1. Ti6CuN3S6 [P31m]: ML-r2SCAN energy of the lowest non-ferromagnetic order relative to the ferromagnetic state 1 meV per magnetic atom